Estimates, from a fitted model

For each compound: ML-estimated bulk modulus [GPa]; ML-estimated thermal conductivity λ [W/(m K)]
Ta₀.₇₆W₀.₂₄, 220 53
Ba4Gd2Cu2S9, 54 0.9
Mn0.9Zn0.1PO3, 100 3.0
tetragonal PbScO₂Br (space group I4/mmm, tetragonal), 54 1.7
tetragonal NdB₂BrO₄ (space group P4/mmm, tetragonal), 71 3.1
Lu₂Ag₃Cl₉, 27 0.59
NiGeO₃, 200 10
CaAs₂, 46 2.0
Ga2Co4GeIr4Se15, 90 1.9
B₄Pt₅, 220 19
Ba₀.₉₂Ni₄Sb₅.₉Sn₆.₁, 90 17
Co₅O₃, 170 10
Y₂Se₃, 55 2.6
Eu₂ZnS₄, 68 2.1
Ho₆Ir₂Se₂O₁₁, 140 2.3
LaCo4Sb12, 90 3.7
hexagonal ScZr (space group P6₃/mmc, hexagonal), 70 18
EuTl₄, 35 20
Cr3N2, 270 14
Ba₀.₈Sr₀.₂MnO₃, 110 2.2
Eu₀.₉₁La₀.₀₉FeAs₂, 63 2.4
Rh5C4, 240 16
NaTiGe₂O₆, 90 3.6
Zn0.8Cd0.2P2, 61 4.9